| Compound | Functional | Remark | Formation energy [eV/atom] |
|---|---|---|---|
| melt-quenched amorphous LaAsSe (atomic ratio La:As:Se = 38:30:32) | ML-r2SCAN+rVV10 | a learned potential made the glass | -1.52 |